Rough figures, taken from calculations and perturbed at random

approximate HSE06 run on beta-Ga₂O₃, N on the O site complexed with a vacancy on the O sublattice finished: binding energy (isolated defects minus complex) for Fermi level at the conduction band minimum = 0.04 eV
approximate HSE06 run on w-AlN, Sc on the Al site complexed with a vacancy on the N sublattice finished: transition level ε(1-/2-) measured from the VBM = 5.25 eV
approximate r²SCAN run on monoclinic HfO₂, interstitial Ta (Taᵢ) diffusion, q = +5 finished: Em along [1 0 1] = 2.44 eV
approximate HSE06 run on ordered Hf₀.₅Zr₀.₅O₂ (No. 7), vacancy on the Hf sublattice complexed with H in an interstitial position, ordered mixed crystal (remark: the host may rearrange around v_Hf–H_i(+2); a lower state of v_Hf–H_i(+2) may be missing; v_Hf(0) can rearrange into a lower defect; the host may rearrange around v_Hf(0); v_Hf can rearrange into a lower defect) finished: binding energy (isolated defects minus complex) for V_Hf× + Hᵢ• + h⁺ -> (V_Hf–Hᵢ)•• = 1.56 eV